## amorphous Ge28Si8Te51Se13
ML-r2SCAN+D3 results
remark: a learned potential made the glass
formation energy: -0.01 eV/atom

## Y<sub>4</sub>N<sub>2</sub>Te<sub>2</sub>S in C2/m, No. 12
ML-r²SCAN results
high-frequency relative permittivity: 7.45

## TaAs<sub>2</sub> (20-1) deposited on MnIr (110)
ML-r2SCAN+rVV10 results
remark: this method failed a lab check
work of separation: 3.36 J/m2

## V<sub>3</sub>CrO<sub>9</sub> in C2/c, No. 15
ML-r²SCAN results
static dielectric constant ε<sub>0</sub>: 9.4

## amorphous Y84Hf11Sr5 oxide
ML-r2SCAN with HSE06's shift results
remark: a learned potential made the glass; this method failed a lab check
estimated Tauc bandgap E<sub>g</sub>: 5.25 eV

## a-Si<sub>0.63</sub>Mg<sub>0.26</sub>Li<sub>0.11</sub>O<sub>1.57</sub>
ML-r2SCAN+rVV10 results
remark: a learned potential made the glass
Young's modulus of elasticity: 77 GPa

## Ru(0001) on SnO2(100) (rutile structure)
ML-r2SCAN+rVV10 with HSE06 band edges results
Schottky barrier height for electrons: 0.06 eV

## In<sub>0.625</sub>Al<sub>0.0625</sub>Ga<sub>0.3125</sub>P/GaAsP (50% P) interface, pseudomorphic on GaAs(001)
ML-HSE06 + spin-orbit coupling results
remark: this method failed a lab check
conduction band offset (GaAs<sub>0.5</sub>P<sub>0.5</sub> relative to In<sub>0.625</sub>Al<sub>0.0625</sub>Ga<sub>0.3125</sub>P): 0.19 eV

## TiAl (101) in contact with WSi-terminated W5Si3-type W<sub>5</sub>Si<sub>3</sub> (110)
ML-r2SCAN+rVV10 results
remark: this method failed a lab check
work of separation: 4.18 J/m2

## K4Mg2OSe3 in Cm, neutral O vacancy, O-rich
ML-r2SCAN+U results
formation energy E<sub>f</sub>: 5.48 eV

## NdCa<sub>2</sub>KCsBO<sub>6</sub> in C2/c, No. 15
ML-r²SCAN results
lattice contribution to the thermal conductivity at 300 K (directional average, single isotope per element, r2SCAN + BTE): 1.98 W/(m·K)

## lithium orthoantimonate in I-42m, No. 121
ML-r²SCAN results
electron effective mass: 0.55 mₑ